{"compound": "interface between TiCr₂ and BAs(110)", "method": "ML-r²SCAN with HSE06 band edges", "remark": "this method failed a lab check", "Schottky barrier Φn [eV]": 1.19}
{"compound": "AgAlRh₄Se₈", "space_group": "F4̄3m, no. 216", "method": "ML-HSE06", "electronic part of the relative permittivity (εel)": 12.4}
{"compound": "Ni₅Sb₃C", "space_group": "P6₃/mcm, no. 193", "method": "ML-r²SCAN", "resistivity ρ at 300 K [micro-ohm cm]": 44.4}
{"compound": "LiCo₄GaO₈", "space_group": "F4̄3m, no. 216", "method": "ML-HSE06", "electronic part of the relative permittivity (εel)": 4.98}
{"compound": "Ca₂OClF", "space_group": "C2/m, no. 12", "method": "ML-r²SCAN", "effective mass of a hole (m*h) [m₀]": 7.9}
{"compound": "ordered Mg₀.₅Zn₀.₅Te", "space_group": "Pmn2₁, no. 31", "system": "(110) facet, from the bulk band edges", "method": "ML-HSE06", "IP [eV]": 5.98}
{"compound": "Sn(100)/matlockite-type BiOCl(001)", "method": "ML-r²SCAN+rVV10 with HSE06 band edges", "Schottky barrier Φn [eV]": -0.08}
{"compound": "cubic MgPd(110)/tetragonal Ca₄As₂O(001) interface", "method": "ML-r²SCAN+rVV10", "remark": "this method failed a lab check", "interface separation energy [J m-2]": 1.08}